These calculated values have been blurred a little, so none is exact.

With the approximate HSE06 with spin–orbit coupling functional, the hole barrier from the first layer into the second for ZnO/Mg0.0625Cd0.125Zn0.8125O on ZnO(10−10) (remark: this method failed a lab check: barrier for holes) works out to -0.05 eV.
Result for the Mo Σ5(310) grain boundary with S at interstitial site 3, approximate LDA (Quantum ESPRESSO, on a learned potential's structure) level, segregation energy per defect: about -2.57 eV.
Estimated electron barrier from the first layer into the second for the junction between In<sub>0.625</sub>Al<sub>0.25</sub>Ga<sub>0.125</sub>P and GaAs on In<sub>0.0625</sub>Al<sub>0.9375</sub>As(001) (approximate HSE06 with spin–orbit coupling): -0.36 eV.
If you need the work of separation for Hf<sub>5</sub>Al<sub>3</sub>N(10-10) (P6<sub>3</sub>/mcm) with a FePt(001) (P4/mmm) overlayer, approximate r²SCAN+rVV10 gives 5.36 J/m².
For the In<sub>Si</sub>–Sn<sub>Si</sub> pair in diamond cubic Si, the binding energy (positive if they attract) (between neutral defects) expected from approximate HSE06 is about 0.28 eV.
If you need the hole barrier from the lower sheet into the upper for LaOCl on MoSi2N4 (remark: this method failed a lab check: barrier for holes), approximate r²SCAN+rVV10 with HSE06 band edges gives about 2.11 eV.
This section concerns the Al<sub>C</sub>–C<sub>i</sub> pair in C (Fd-3m) (remark: Al_C–C_i(+2) has rearranged away from the named sites), whose metastable transition level below conduction band (+2/+1) in approximate HSE06 is about 4.30 eV.
For the P<sub>Si</sub>–O<sub>i</sub> pair in 4H-SiC, the approximate HSE06 binding energy (positive if they attract) (between neutral defects) is 0.6 eV.
[approximate r²SCAN] The transition level above valence band (+3/0) for the W<sub>In</sub>–V<sub>In</sub> pair in bixbyite In<sub>2</sub>O<sub>3</sub> (Ia-3) (remark: the host may rearrange around W_In–v_In(+3)) is 0.8 eV.
As for S substituting for Ge or Si at the Ge/Si(110) heterointerface (1.59×10¹⁴ per cm²), the energy relative to the main interface site (in place of Ge, in the first atomic layer of Ge) with approximate HSE06 comes out at -0.02 eV.
For a system consisting of the Al<sub>Si</sub>–Hf<sub>Si</sub> pair in α-quartz SiO<sub>2</sub>, the approximate r²SCAN transition level above valence band (0/-1) is 0.92 eV.
